Surrogate-model predictions

| compound | method | remark | result |
|---|---|---|---|
| hexagonal TlInS2(0001) with a rhombohedral Bi(0001) overlayer | ML-r2SCAN+rVV10 | this method failed a lab check: work of separation | work of separation (WoS) 0.3 J m⁻² |
| B2 HoHg(100) with a trigonal Ta2C(0001) overlayer | ML-r2SCAN+rVV10 | - | work of separation (WoS) 3.4 J m⁻² |
| ilmenite-type CaSnO3(10-14) with an orthorhombic ScSi(010) overlayer | ML-r2SCAN+rVV10 | this method failed a lab check: work of separation | work of separation (WoS) 2.2 J m⁻² |
| Na(110) on MoO2(−101) (tugarinovite structure) | ML-r2SCAN+rVV10 | this method has passed no lab check, and failed one on pairs that react | interfacial cleavage energy 1.4 J m⁻² |
| tetragonal CoGa3(111) with a rhombohedral Sb(01-15) overlayer | ML-r2SCAN+rVV10 | - | work of separation (WoS) 1.2 J m⁻² |
| layered perovskite Ca3Ti2O7(100) with a rhombohedral LaAlO3(01-12) overlayer | ML-r2SCAN+rVV10 | - | work of separation (WoS) 1.2 J m⁻² |
| Pnma Ru2Si(100) on R-3c NaNO3(11-20) | ML-r2SCAN+rVV10 | this method failed a lab check: work of separation | work of separation (WoS) 1.1 J m⁻² |
| cubic ZnS(110) with an orthorhombic Na2S5(011) overlayer | ML-r2SCAN+rVV10 | - | work of separation (WoS) 0.2 J m⁻² |
| A15 Nb3Au(111) with a body-centered cubic Mo(110) overlayer | ML-r2SCAN+rVV10 | - | work of separation (WoS) 4.4 J m⁻² |
| α-B6O(0001) with a body-centered cubic Ta(111) overlayer | ML-r2SCAN+rVV10 | this method failed a lab check: work of separation | work of separation (WoS) 4.1 J m⁻² |
| rhombohedral B6As(10-11) with a zinc-blende BN(110) overlayer | ML-r2SCAN+rVV10 | - | work of separation (WoS) 1.3 J m⁻² |
| orthorhombic Ir3Si4(100) with a hexagonal MnAs(10-10) overlayer | ML-r2SCAN+rVV10 | - | work of separation (WoS) 2.5 J m⁻² |
| Be(0001)/Nb2O5(110) | ML-r2SCAN+rVV10 | this method failed a lab check: a work of adhesion's change between two substrates | interfacial cleavage energy 1.1 J m⁻² |
| hexagonal BaAgP(10-10) with a rutile-type RuO2(100) overlayer | ML-r2SCAN+rVV10 | this method failed a lab check: work of separation | work of separation (WoS) 1.4 J m⁻² |
| orthorhombic IrSi(011) with a hexagonal Tc(10-11) overlayer | ML-r2SCAN+rVV10 | - | work of separation (WoS) 4.2 J m⁻² |
| low-temperature CrI3(0001) with a trigonal HfTe2(0001) overlayer | ML-r2SCAN+rVV10 | this method failed a lab check: work of separation | work of separation (WoS) 0.3 J m⁻² |
| CuAu-type NbIr(110) with an orthorhombic PtGe(101) overlayer | ML-r2SCAN+rVV10 | - | work of separation (WoS) 4 J m⁻² |
| cubic SrF2(110) with an orthorhombic Ni2Si(001) overlayer | ML-r2SCAN+rVV10 | this method failed a lab check: work of separation | work of separation (WoS) 0.7 J m⁻² |
| orthorhombic Cr3C2(001) with a WC-type ZrTe(10-11) overlayer | ML-r2SCAN+rVV10 | - | work of separation (WoS) 3.2 J m⁻² |
| cubic Cu3Au(110) with a rhombohedral Ti5Al2C3(0001) overlayer | ML-r2SCAN+rVV10 | - | work of separation (WoS) 4 J m⁻² |
| cubic KCl(100) with a cubic Cu3Au(111) overlayer | ML-r2SCAN+rVV10 | this method failed a lab check: work of separation | work of separation (WoS) 0.4 J m⁻² |
| tetragonal SrMoO4(001) with a tetragonal NbPd3(001) overlayer | ML-r2SCAN+rVV10 | this method failed a lab check: work of separation | work of separation (WoS) 2.2 J m⁻² |
| spinel ZnRh2O4(111) with a hexagonal Ta2AlC(0001) overlayer | ML-r2SCAN+rVV10 | this method failed a lab check: work of separation | work of separation (WoS) 3.9 J m⁻² |
| tetragonal WO3(001) with an anticotunnite Cs2S(100) overlayer | ML-r2SCAN+rVV10 | - | work of separation (WoS) 0.7 J m⁻² |